Approximate values from a learned model (not simulated directly).

Formula  Space group  Method  Permittivity at 633 nm (ε1)
tetragonal Mg6V8Co12Cu3Ge3W2  P4/mmm  ML-r2SCAN  7.0
orthorhombic NbWMo2  Immm  ML-r2SCAN  -2.5
orthorhombic TbCuZn2  Cmcm  ML-r2SCAN  -2.5
tetragonal Zr5Al4Ag  P4/mmm  ML-r2SCAN  -0.8
Zr10Ge6P  P-31m  ML-r2SCAN  5.5
tetragonal Ga10Ni3Ag6B3  P-4m2  ML-r2SCAN  -12.9
Ag5Sc3  P1  ML-r2SCAN  -3.5
orthorhombic Yb2Zn17In16Cu6Sn4  Cmmm  ML-r2SCAN  -23.3
orthorhombic Lu3Co4Sn4  Immm  ML-r2SCAN  2.1
tetragonal Y3MgIn2  P4/mmm  ML-r2SCAN  -2.6
Ga2Fe6AgPd24  C2/m  ML-r2SCAN  -9.1
monoclinic Pd4BiSb  C2/m  ML-r2SCAN  -6.4
monoclinic Hf2AsGa  C2/m  ML-r2SCAN  3.8
Yb2Ag6P5  I4/mmm  ML-r2SCAN  8.0
tetragonal Ni2AuGe  P4/mmm  ML-r2SCAN  -6.9
YTa2GeC  P4/mmm  ML-r2SCAN  5.3
Ga4CO3  P2/c  ML-r2SCAN  0.5
tetragonal La2Pd4Mg3Zn  P-4m2  ML-r2SCAN  -8.7
tetragonal Ta7Ga5Ag7Se22  P4mm  ML-r2SCAN  10.0
tetragonal Sc3Ti2ZnIn7Pd3  P-4m2  ML-r2SCAN  -1.6
tetragonal Ba3Ca2As4  P4/mmm  ML-r²SCAN+rVV10  10.9
Sr33Ca11Y12  Immm  ML-r2SCAN  -7.2
tetragonal Zr2W5B2Sb  P4/mbm  ML-r2SCAN  7.3
Ca2Ag6P5  I4/mmm  ML-r2SCAN  8.1
monoclinic CrNSe  P21/c  ML-r²SCAN+rVV10  8.4
tetragonal Ti2Bi  I4/mmm  ML-r2SCAN  4.8
tetragonal BaSrPtSi3  P42/mnm  ML-r2SCAN  3.4
tetragonal Cu5F2  I4/mmm  ML-r2SCAN  -1.7
Ta7Se4S9  R3  ML-r²SCAN+rVV10  10.1
tetragonal Ba2Sr3AuSi4  P-4m2  ML-r2SCAN  6.2
tetragonal ZrRhNiGe5  I4mm  ML-r2SCAN  0.4
orthorhombic Nb2GaAl  Cmcm  ML-r2SCAN  2.5